Surrogate-model predictions for known or invented materials

When K$_{2}$Cd(CO$_{3}$)$_{2}$ (space group #166) is calculated with ML-DFT (r2SCAN), the m$_{h}$* is 2.34 mₑ.

We ran ML-r2SCAN on a learned potential's paths on migration of the In vacancy in CaZnIn$_{4}$ (space group #63) (path: the easiest) and found that its activation energy for migration is 0.33 eV.

We ran ML-r2SCAN with HSE06 band edges on V$_{3}$Sb on top of GaN(000$\bar{1}$) (remark: this method failed a lab check) and found that its Φ$_{Bn}$ is 0.75 eV.

When PtAgInBi (space group P21/m) is calculated with ML-DFT (r2SCAN), the bulk elastic modulus is 89 GPa.